Properties predicted by machine learning for possibly hypothetical materials

ML-r²SCAN run on trigonal Ba12Mg3ScFeRh7 (space group P-31m) finished: reflectivity at 633 nm = 47 %
ML-r²SCAN run on rhombohedral CuInO3 (space group R3m) finished: reflectivity at 633 nm = 27 %